formula	symmetry	case	functional	coherence contribution to lattice thermal conductivity in percent
In2VSe4	P-3m1, trigonal	300 K	ML-r2SCAN+rVV10	1.1
Ag2FeGaTe4	P-4m2, tetragonal	300 K	ML-r²SCAN	5.8
CaInSnS4N	P2/m, monoclinic	300 K	ML-r2SCAN+rVV10	13.4
Y8Po4TeSe7	Immm	at 300 K	ML-r2SCAN+rVV10	5.3
Ag3Sc(PO4)2	C2/m	at 300 K	ML-r²SCAN	39.2
CaSnBr4	P63mc, hexagonal	300 K	ML-r2SCAN+rVV10	20.2
Cs3Ca2Th3Cd7P3Se12	P-1	at 300 K	ML-r2SCAN+rVV10	21.8
CuLaF6	P-1, triclinic	300 K	ML-r²SCAN	14.6